# Approximate values from a learned model for real and hypothetical materials (not simulated directly)

[ML-r²SCAN] Mg2Te2O7 (Cm), at 300 K: isotopically pure κph = 3 W m-1 K-1
[ML-RPBE] monoclinic Ca₆MgIn₃ (P2₁/m), (104̄) surface: RPBE adsorption energy of H = -0.7 eV
[ML-r²SCAN on a learned potential's paths] cubic TcNi₄Mo₇Ru₂₁ (Pm3̄m), ruthenium vacancy (V_Ru) diffusion, path: the easiest: E_mig = 1.9 eV
[ML-r²SCAN+rVV10] monoclinic Ba₆Sb₂AsI₃ (C2/m), (001) surface: surface energy = 0.4 J m⁻²
[ML-HSE] orthorhombic Ca₂VO₄Br (Pbcm): high-frequency dielectric constant = 3.4
[ML-r²SCAN] Hf₅Sc₃ contact on aluminum antimonide (110): specific interfacial energy = -0.3 J m⁻²
[ML-RPBE] tetragonal Zr₆PdMg (I4/mmm), (100) surface: RPBE adsorption energy of N = -3.1 eV
[ML-r²SCAN+rVV10] rhombohedral RbBiS₂ (R3̄m), (101̄4) surface: VBM depth below vacuum = 4.5 eV